Task: estimate the ML-r²SCAN+rVV10 result for Zr2F5Cl (Amm2).
Answer: E_form -3.53 eV atom⁻¹